Estimated by a model fitted to DFT

We ran estimated HSE06 on N substituting for Ge immediately neighbouring P on the Ge sublattice in germanium and found that its pair binding energy for a Fermi level at mid-gap is 1.1 eV.

We ran ML-estimated HSE06 on interstitial Na next to interstitial vanadium (V, which isn't a vacancy) in theta-Al2O3 (C2/m) (remark: shallow levels aren't counted) and found that its trap level E<sub>t</sub> − E<sub>v</sub> (2+/+) is 4.53 eV.

We ran ML-estimated HSE06 on a nearest-neighbor pair of O replacing a Si atom and an Au atom occupying a C site in 4H-SiC (P63mc) and found that its binding energy, neutral complex from neutral partners is 3.18 eV.

When a single Ga interstitial and Hf on the Ga sublattice on neighbouring sites in alpha-GaN is calculated with ML-predicted HSE06, the binding energy of the +4 complex is -1.05 eV.

We ran surrogate HSE06 on the Al_In-Sn_In complex in crystalline InGaZnO4, with Ga and Zn ordered in rows and found that its energy lowering upon pairing, Al_In(0) + Sn_In(+1) → Al_In–Sn_In(+1) is -0.05 eV.

We ran ML-HSE06 on a complex of a cobalt atom at an interstitial site and an extra, interstitial fluorine atom in monoclinic ZrO2 (P21/c) (remark: shallow levels aren't counted) and found that its energy of the +3/+2 transition above the valence band top is 0.66 eV.

When O-site C with an adjacent O vacancy in charge state 0 in Sc2O3 (Ia-3) (bixbyite) is calculated with ML-estimated r2SCAN, the migration barrier is 2.36 eV.

When a single F interstitial as a nearest neighbour of the Pd_Si substitutional defect in silicon is calculated with ML-HSE06, the reaction energy gain for Pd_Si(-1) + F_i(+1) → Pd_Si–F_i(0) is 1.05 eV.